Neither calculated nor measured, every value below is a machine-learned model's estimate of what the named method would find. Some random noise has been added.

With surrogate HSE06 hybrid DFT, the binding energy (positive if bound) for neutral defects for a complex of the Na interstitial and the Ni interstitial in magnesium oxide (MgO) is 1.77 eV.
We report the surrogate HSE06 hybrid DFT binding energy (positive if they attract) (between neutral defects) for a pair made of a Co interstitial and a Ba atom occupying an Al lattice site in rhombohedral lanthanum aluminate as 4.2 eV.
Within surrogate HSE06 hybrid DFT, the Eb (positive means attraction) for neutral pair from neutral constituents for the Ag_Si-N_i complex in quartz (SiO2) (P3221, No. 154) comes to 2.6 eV.
For the vacancy–Cd complex (V_N–Cd_Al) in wurtzite AlN (P6₃mc), the surrogate HSE06 hybrid DFT binding energy of the complex (neutral pair from neutral constituents, energy cost of separating the pair) is 5.6 eV.
Evaluating the binding energy (neutral defects, energy released on pairing) for a complex of a Ta interstitial defect and the Cu vacancy (Ta$_{i}$–V$_{Cu}$) in cubic cuprous oxide (Pn$\bar{3}$m) with surrogate HSE06 hybrid DFT gives 1.9 eV.
